compound	symmetry	theory	absorption of a small sphere in water (400 to 700 nm) [μm²/μm³]
La4V11Fe4As2O21	P4/mmm	ML-DFT (r2SCAN)	11.6
Mg2RuIrGe2	Pmc21, no. 26	ML-DFT (r2SCAN)	15.8
BaLa4Se5	C2/m, no. 12	ML-r²SCAN+rVV10	23.0
PdScAlTe5	P-1, no. 2	ML-r²SCAN+rVV10	14.0
Ti5Mn4Al	P4/mmm	ML-DFT (r2SCAN)	9.8
MoRuRhNb	Pmmm, no. 47	ML-DFT (r2SCAN)	7.66
SrSn3Se3	P63/mmc, no. 194	ML-DFT (r2SCAN)	9.9
Pd5GaAl2	Pbam	ML-DFT (r2SCAN)	21.0
LaPdIrGa2	P4/nmm, no. 129	ML-DFT (r2SCAN)	19.4
Sc3BZn8	R3m, no. 160	ML-DFT (r2SCAN)	17.8
Ti2Fe2Ga	Immm, no. 71	ML-DFT (r2SCAN)	12.0
MgNi6Ga	P4/mmm, no. 123	ML-DFT (r2SCAN)	18.1
Ge3Mg2Bi4	C2/m, no. 12	ML-r²SCAN+rVV10	10.2
Ba4Rh2GaZn	P-6m2	ML-r²SCAN+rVV10	25.5
La2AlCuSi4	Amm2, no. 38	ML-DFT (r2SCAN)	14.2
LaPdAl4Ge2	R-3m, no. 166	ML-DFT (r2SCAN)	11.9
BaFe2Bi2	I4/mmm, no. 139	ML-DFT (r2SCAN)	14.9
Ba3Ag4Au4	Immm	ML-DFT (r2SCAN)	31.7
MgPdAgSb	F-43m	ML-DFT (r2SCAN)	11.2
RhIn2	P4/mmm, no. 123	ML-DFT (r2SCAN)	22.7
SrLaInCuBi2Ru	P4/mbm, no. 127	ML-DFT (r2SCAN)	14.3
La4Zn4Co3RuRh8	I-4m2	ML-DFT (r2SCAN)	13.5
ordered Ca3Zn1.5Cd0.5P4	C2/m, no. 12	ML-DFT (r2SCAN)	4.18
Rh4SnAs3	Pm, no. 6	ML-DFT (r2SCAN)	11.6
Sc2AuPd4	I4/mmm, no. 139	ML-DFT (r2SCAN)	10.9
V4NAl3	Cmmm, no. 65	ML-DFT (r2SCAN)	12.7
Zr42NbMo7Pd2Rh10	P-3m1, no. 164	ML-DFT (r2SCAN)	12.5
Sc2FeZnC	P4/mmm	ML-DFT (r2SCAN)	15.6
Mg6Au5Cu	Cmmm, no. 65	ML-DFT (r2SCAN)	8.44
Sr3Ag4	Immm, no. 71	ML-DFT (r2SCAN)	37.4
Na6CdGe2	C2/m, no. 12	ML-DFT (r2SCAN)	15.4
RbPdZrTe2S	Cmcm, no. 63	ML-r²SCAN+rVV10	12.6